Learned estimates of DFT results for materials that may not exist (not simulated directly)

## LaYGa2Te4 (space group P-1)
ML-r2SCAN+rVV10 results
Poisson's ratio: 0.244

## La2PdS (space group Cmcm)
ML-r²SCAN results
Poisson's ratio: 0.335